At the ML-r2SCAN+U level, Mg3Mo7O24 (Pc) shows a CBM effective mass of 9.9 m_e.
At the ML-r2SCAN+U level, Mn(CuSO4)2 (P21/c) shows a CBM effective mass of 13.4 m_e.
According to ML-r2SCAN, K2Al2NpO6 (C2/m) has a CBM effective mass of 11.6 m_e.
At the ML-r2SCAN level, Ba2SrU3N8 (R3m) shows a CBM effective mass of 11.4 m_e.
According to ML-r2SCAN+rVV10, LiNb2H8NO8 (P-1) has a CBM effective mass of 5.1 m_e.
At the ML-r2SCAN+rVV10 level, ordered Mg0.5Cd0.5Se (Pc) shows a CBM effective mass of 0.186 m_e.
According to ML-r2SCAN+rVV10, AlSiNSeF2 (C2) has a CBM effective mass of 0.48 m_e.
At the ML-r2SCAN+U level, BaLaFeMoO6 (P-1) shows a CBM effective mass of 2.67 m_e.
At the ML-r2SCAN level, KTlHg2F8 (P2/m) shows a CBM effective mass of 0.56 m_e.
At the ML-r2SCAN+rVV10 level, C10H9CdNO8 (P-1) shows a CBM effective mass of 7.2 m_e.
According to ML-r2SCAN, NaYNpGaBiO7 (C2/m) has a CBM effective mass of 5.4 m_e.
At the ML-r2SCAN+U level, MgGaMoO4 (Imma) shows a CBM effective mass of 0.39 m_e.
At the ML-r2SCAN+rVV10 level, Cs4CdP2 (R-3m) shows a CBM effective mass of 0.34 m_e.
According to ML-r2SCAN, Li3NbMo2Se4 (P-1) has a CBM effective mass of 1.15 m_e.
According to ML-r2SCAN+rVV10, HfV3N2Cl3O13 (P2_1/m) has a CBM effective mass of 5.6 m_e.
At the ML-r2SCAN+rVV10 level, Rb3Ag3Sb2 (R-3m) shows a CBM effective mass of 0.34 m_e.
At the ML-r2SCAN+U level, CdAg2PdF8 (P2/m) shows a CBM effective mass of 3.3 m_e.
At the ML-r2SCAN+U level, MgScMn2Ga2O10 (Pca21) shows a CBM effective mass of 2.9 m_e.
At the ML-r2SCAN level, Na2SrV4O12 (P4/nbm) shows a CBM effective mass of 10.9 m_e.
At the ML-r2SCAN+rVV10 level, CsAg2BaF5 (P-1) shows a CBM effective mass of 0.64 m_e.
At the ML-r2SCAN+U level, Zn7Mo6Se24 (P-1) shows a CBM effective mass of 4.7 m_e.
At the ML-r2SCAN+rVV10 level, K2ScAlSe4 (P2/m) shows a CBM effective mass of 0.60 m_e.
At the ML-r2SCAN+rVV10 level, Pb2(HF2)(PF6)F2 (P-1) shows a CBM effective mass of 1.40 m_e.
According to ML-r2SCAN+rVV10, LiH2SeI (Pmma) has a CBM effective mass of 0.52 m_e.
According to ML-r2SCAN+rVV10, C5H5Br3OSe (P21/c) has a CBM effective mass of 2.9 m_e.
At the ML-r2SCAN+rVV10 level, FrNa3Br4 (Cmmm) shows a CBM effective mass of 0.33 m_e.
According to ML-r2SCAN+rVV10, Ba2SnO2Se2 (P-3m1) has a CBM effective mass of 0.274 m_e.
According to ML-r2SCAN, BaCo2S3 (Cmcm) has a CBM effective mass of 1.71 m_e.
At the ML-r2SCAN+rVV10 level, C15H10N2S (P-1) shows a CBM effective mass of 5.2 m_e.
According to ML-r2SCAN, Na3AlP3O9N (P2_13) has a CBM effective mass of 0.52 m_e.
At the ML-r2SCAN level, V3Ga2BO12 (P1) shows a CBM effective mass of 9.2 m_e.
According to ML-r2SCAN+rVV10, Hg3(SeO4)2(OH)2·H2O (C2/c) has a CBM effective mass of 0.43 m_e.